{"compound": "AuNi2MoN", "space_group": "P4/mmm, No. 123", "method": "ML-r²SCAN", "Re(ε) at 633 nm": -0.8}
{"compound": "IrYb2O3", "space_group": "Immm, No. 71", "method": "ML-r²SCAN", "Re(ε) at 633 nm": 0.7}
{"compound": "Ca6Si9As3Pt4Rh8", "space_group": "Ima2", "method": "ML-r²SCAN", "Re(ε) at 633 nm": 1.2}
{"compound": "Ga2CuBaSi", "space_group": "Imm2, No. 44", "method": "ML-r²SCAN", "Re(ε) at 633 nm": 5.9}
{"compound": "Ir2LaSi", "space_group": "I41/amd, No. 141", "method": "ML-r²SCAN", "Re(ε) at 633 nm": 6.9}
{"compound": "AgZnPt4O2", "space_group": "P-6m2, No. 187", "method": "ML-r²SCAN", "Re(ε) at 633 nm": -2.9}
{"compound": "HfMgSn", "space_group": "I4/mmm", "method": "ML-r²SCAN", "Re(ε) at 633 nm": 6.3}
{"compound": "Al2Sc6N", "space_group": "Fm-3m, No. 225", "method": "ML-r²SCAN", "Re(ε) at 633 nm": -2.7}
{"compound": "Al4Ni2LaGe", "space_group": "P4/nmm, No. 129", "method": "ML-r²SCAN", "Re(ε) at 633 nm": 2.5}
{"compound": "Pd2ZnBi", "space_group": "P4/mmm", "method": "ML-r²SCAN", "Re(ε) at 633 nm": -8.3}
{"compound": "La2MgIrSb", "space_group": "P4/mmm", "method": "ML-r2SCAN+rVV10", "Re(ε) at 633 nm": 7.4}
{"compound": "Re6Co2N", "space_group": "P21/c", "method": "ML-r²SCAN", "Re(ε) at 633 nm": 4.9}
{"compound": "BaCoN", "space_group": "P4/mmm", "method": "ML-r²SCAN", "Re(ε) at 633 nm": 4.1}
{"compound": "ScYCa2", "space_group": "P4mm, No. 99", "method": "ML-r²SCAN", "Re(ε) at 633 nm": -8.6}
{"compound": "La5IrAg4", "space_group": "P4/mmm", "method": "ML-r²SCAN", "Re(ε) at 633 nm": -0.2}
{"compound": "Hf2AgMgLa", "space_group": "Imm2, No. 44", "method": "ML-r²SCAN", "Re(ε) at 633 nm": -5.0}
{"compound": "AlHfB4", "space_group": "Immm, No. 71", "method": "ML-r²SCAN", "Re(ε) at 633 nm": 2.9}
{"compound": "AlFe4Mn", "space_group": "Pmma, No. 51", "method": "ML-r²SCAN", "Re(ε) at 633 nm": -2.7}
{"compound": "PdV6Si", "space_group": "Pm-3, No. 200", "method": "ML-r²SCAN", "Re(ε) at 633 nm": -9.4}
{"compound": "Sc2Mg3Y3SeN2", "space_group": "Pmmm, No. 47", "method": "ML-r²SCAN", "Re(ε) at 633 nm": -1.8}
{"compound": "LaB4Pt2Au2", "space_group": "I-4, No. 82", "method": "ML-r²SCAN", "Re(ε) at 633 nm": 4.4}
{"compound": "Pd2RuMg", "space_group": "Pnma, No. 62", "method": "ML-r²SCAN", "Re(ε) at 633 nm": -9.8}
{"compound": "RhPdAl3", "space_group": "P21/m", "method": "ML-r²SCAN", "Re(ε) at 633 nm": -0.8}
{"compound": "SnIrSb", "space_group": "P21/c, No. 14", "method": "ML-r²SCAN", "Re(ε) at 633 nm": 7.2}
{"compound": "Ir3RuMg2Ge4", "space_group": "Cc, No. 9", "method": "ML-r²SCAN", "Re(ε) at 633 nm": 2.9}
{"compound": "V2CAs MAX phase", "method": "ML-r²SCAN", "Re(ε) at 633 nm": -2.1}
{"compound": "Sb3HfPd4", "space_group": "R-3m, No. 166", "method": "ML-r²SCAN", "Re(ε) at 633 nm": -6.5}
{"compound": "LaCaGeCr", "space_group": "Pm", "method": "ML-r²SCAN", "Re(ε) at 633 nm": 5.7}
{"compound": "Cu4N3Al", "space_group": "Immm, No. 71", "method": "ML-r²SCAN", "Re(ε) at 633 nm": 3.1}
{"compound": "IrCo9Fe2", "space_group": "P4/mmm, No. 123", "method": "ML-r²SCAN", "Re(ε) at 633 nm": -9.0}
{"compound": "IrErSi", "space_group": "Pnma, No. 62", "method": "ML-r²SCAN", "Re(ε) at 633 nm": 7.1}
{"compound": "AlMnCrV", "space_group": "F-43m, No. 216", "method": "ML-r²SCAN", "Re(ε) at 633 nm": 10.9}